{"formula": "NaBi5Nb4O18", "sg": "Cmmm", "xc": "ML-HSE06 with spin-orbit coupling", "estimated band gap [eV]": 2.91}
{"formula": "SrZr2CrAg2Rh4", "sg": "I-4m2", "xc": "ML-r2SCAN", "plasma frequency [eV]": 2.78}
{"formula": "CoZn", "sg": "P4/mmm", "case": "(201) face", "xc": "ML-r2SCAN", "surface energy [J/m2]": 1.74}
{"formula": "Al2AgAu6", "sg": "C2/m", "xc": "ML-r2SCAN", "estimated band gap [eV]": 0.00}